## MgNi2Cu3 in P6/mmm, No. 191
ML-r²SCAN results
imaginary part of the interband dielectric function at 0.5 eV: 65

## ScBiTeO6 in P-31c, No. 163, absolute temperature 300 K
ML-r2SCAN+U results
anharmonic phonon linewidth as a percentage of phonon frequency (weighted by heat capacity): 1.98

## Y3Mg7Nb2FeIr in I4/mcm, No. 140
ML-r²SCAN results
spin polarization at the Fermi level: -1 %

## CoTeAs3Se12S3 in P-6, No. 174
ML-r2SCAN+SOC results
VB spin-splitting coefficient α: 0.2013 eV Å